ML-DFT (r2SCAN) predicts that amorphous Si29.7Ta5.7O46.5N18.1 (remark: a learned potential made the glass) has an estimated gap with tail states of 2.47 eV.